These calculated values have been blurred a little, so none is exact.

Note that the approximate HSE06 hybrid DFT impurity energy in bulk germanium relative to bulk silicon for Sb in place of Ge or Si at the interface of Ge on Si(110) (1.59×10¹⁴ per cm²) is about -0.09 eV.
Within the approximate r2SCAN meta-GGA approximation, the impurity energy in bulk germanium relative to bulk silicon for interstitial oxygen at the interface of germanium grown on (001)-oriented silicon (2D concentration of 1.69×10¹⁴ atoms per cm²) (remark: a nearly equal site gives another shift) takes the value 1.54 eV.
Entry for the oxygen interstitial defect at the interface formed by GaAs on the (110) face of germanium (2D concentration of 1.46×10¹⁴ atoms per cm²): approximate HSE06 hybrid DFT partitioning energy (bulk GaAs minus bulk Ge) = about 0.35 eV.
For Zn in place of Al or Ga at the interface of Al0.25Ga0.75N on GaN(0001) (2.85×10¹⁴ per cm²), the approximate r2SCAN meta-GGA site-energy difference ΔE (Al₀.₂₅Ga₀.₇₅N interior − GaN interior) is 0.15 eV.
